Machine-learning estimates, not calculations

| Crystal | Symmetry | Case | Theory | Remark | Result |
|---|---|---|---|---|---|
| c-In$_2$O$_3$ | - | vanadium in an interstitial position complexed with copper in an interstitial position | estimated DFT-HSE06 | shallow levels aren't counted | (2+/1+) level relative to the valence band maximum 2.43 eV |
| monoclinic ZrO$_2$ | - | sulfur–carbon defect pair ($\mathrm{S_{O}}$–$\mathrm{C_{O}}$) | ML-estimated DFT-HSE06 | shallow levels aren't counted | (6+/4+) level relative to the valence band maximum 2.59 eV |
| zincblende ZnSe | - | tin–antimony defect pair ($\mathrm{Sn_{Zn}}$–$\mathrm{Sb_{Zn}}$) | estimated DFT-HSE06 | - | association energy for ($\mathrm{Sb_{Zn}}$-$\mathrm{Sn_{Zn}}$)$^{3+}$ formed from $\mathrm{Sb_{Zn}}^{1+}$ + $\mathrm{Sn_{Zn}}^{2+}$ (> 0 is attractive) -0.54 eV |
| cubic CaF$_2$ | #225 | sodium–gallium defect pair ($\mathrm{Na_{Ca}}$–$\mathrm{Ga_{Ca}}$) | ML-DFT-HSE06 | - | association energy for neutral pair from neutral constituents (> 0 is attractive) 6.79 eV |
| 4H-SiC | - | nickel–germanium defect pair ($\mathrm{Ni_{i}}$–$\mathrm{Ge_{Si}}$) | ML-estimated DFT-HSE06 | - | association energy for ($\mathrm{Ge_{Si}}$-$\mathrm{Ni_{i}}$)$^{1-}$ formed from $\mathrm{Ge_{Si}}^{0}$ + $\mathrm{Ni_{i}}^{1-}$ (> 0 is attractive) 0.07 eV |
| zircon-type ZrSiO$_4$ | #141 | interstitial calcium diffusion, q = +2 | surrogate DFT-HSE06 | - | migration barrier 0.24 eV |
| zincblende ZnS | #216 | migration of the $\mathrm{F_{S}}$–$\mathrm{V_{S}}$ pair, q = -1 | estimated DFT-HSE06 | - | migration barrier 2.72 eV |
| cubic GaAs | - | carbon–tungsten defect pair ($\mathrm{C_{i}}$–$\mathrm{W_{Ga}}$) | estimated DFT-HSE06 | shallow levels aren't counted | (0/1-) level relative to the valence band maximum 1.08 eV |
| rocksalt MgO | - | oxygen–magnesium divacancy ($\mathrm{V_{O}}$–$\mathrm{V_{Mg}}$) | ML-predicted DFT-HSE06 | - | association energy for ($\mathrm{V_{Mg}}$-$\mathrm{V_{O}}$)$^{2+}$ formed from $\mathrm{V_{Mg}}^{0}$ + $\mathrm{V_{O}}^{2+}$ (> 0 is attractive) 1.19 eV |
| β-Si$_3$N$_4$ | - | phosphorus–iron defect pair ($\mathrm{P_{N}}$–$\mathrm{Fe_{Si}}$) | ML-estimated DFT-HSE06 | - | association energy for ($\mathrm{Fe_{Si}}$-$\mathrm{P_{N}}$)$^{2-}$ formed from $\mathrm{Fe_{Si}}^{2-}$ + $\mathrm{P_{N}}^{0}$ (> 0 is attractive) 0.54 eV |
| 2H-WSe2 | P63/mmc | Fe on W's site next to O on Se's site | ML-estimated DFT-HSE06 | - | association energy for E$_F$ at the VBM (> 0 is attractive) 0.11 eV |
| zincblende CdTe | #216 | interstitial chromium diffusion, q = +3 | surrogate DFT-r2SCAN | - | migration barrier 0.93 eV |
| zincblende AlAs | - | vacancy–boron defect pair ($\mathrm{V_{As}}$–$\mathrm{B_{Al}}$) | surrogate DFT-HSE06 | shallow levels aren't counted | (0/1-) level relative to the valence band maximum 1.51 eV |
| tetragonal SrTiO3 | I4/mcm | Cd on Ti's site next to Ge on Ti's site | ML-predicted DFT-HSE06 | - | association energy for ($\mathrm{Cd_{Ti}}$-$\mathrm{Ge_{Ti}}$)$^{0}$ formed from $\mathrm{Cd_{Ti}}^{0}$ + $\mathrm{Ge_{Ti}}^{0}$ (> 0 is attractive) 0.1 eV |
| wurtzite GaN | #186 | interstitial bismuth diffusion, q = +3 | estimated DFT-HSE06 | - | migration barrier 1.61 eV |
| monoclinic InGaZnO$_4$ | #10 | lanthanum–germanium defect pair ($\mathrm{La_{Ga}}$–$\mathrm{Ge_{Ga}}$), ordered mixed crystal | surrogate DFT-HSE06 | - | association energy for ($\mathrm{Ge_{Ga}}$-$\mathrm{La_{Ga}}$)$^{1+}$ formed from $\mathrm{Ge_{Ga}}^{1+}$ + $\mathrm{La_{Ga}}^{0}$ (> 0 is attractive) 0.1 eV |
| diamond cubic Si | - | chromium–silver defect pair ($\mathrm{Cr_{i}}$–$\mathrm{Ag_{Si}}$) | ML-DFT-HSE06 | - | association energy for ($\mathrm{Ag_{Si}}$-$\mathrm{Cr_{i}}$)$^{1+}$ formed from $\mathrm{Ag_{Si}}^{0}$ + $\mathrm{Cr_{i}}^{1+}$ (> 0 is attractive) 1.03 eV |
| C | Fd-3m | Sn on C's site next to interstitial Na | ML-estimated DFT-HSE06 | shallow levels aren't counted | (1+/1-) level relative to the valence band maximum 5.09 eV |
| hafnon (HfSiO$_4$) | - | zinc–nitrogen defect pair ($\mathrm{Zn_{Hf}}$–$\mathrm{N_{O}}$) | ML-estimated DFT-HSE06 | - | association energy for ($\mathrm{N_{O}}$-$\mathrm{Zn_{Hf}}$)$^{4+}$ formed from $\mathrm{N_{O}}^{4+}$ + $\mathrm{Zn_{Hf}}^{0}$ (> 0 is attractive) 3.7 eV |
| hexagonal La2O3 | P-3m1 | F on O's site next to In on La's site | surrogate DFT-HSE06 | - | association energy for E$_F$ at the CBM (> 0 is attractive) 0.01 eV |
| α-Al$_2$O$_3$ | #167 | fluorine–zinc defect pair ($\mathrm{F_{i}}$–$\mathrm{Zn_{Al}}$) | ML-DFT-HSE06 | shallow levels aren't counted | (0/1-) level relative to the valence band maximum 1.41 eV |
| Sc2O3 | Ia-3 | Be migration by the interstitial mechanism, bixbyite, charge +2 | ML-estimated DFT-HSE06 | - | migration barrier 1.82 eV |
| HfZrO4 | Pc | Ca on Zr's site next to interstitial Zr, an ordered alloy | ML-predicted DFT-HSE06 | shallow levels aren't counted | (0/1-) level relative to the valence band maximum 4.65 eV |
| monoclinic HfO$_2$ | #14 | sodium–nitrogen defect pair ($\mathrm{Na_{Hf}}$–$\mathrm{N_{O}}$) | ML-estimated DFT-HSE06 | - | association energy for ($\mathrm{N_{O}}$-$\mathrm{Na_{Hf}}$)$^{4-}$ formed from $\mathrm{N_{O}}^{1-}$ + $\mathrm{Na_{Hf}}^{3-}$ (> 0 is attractive) -1.07 eV |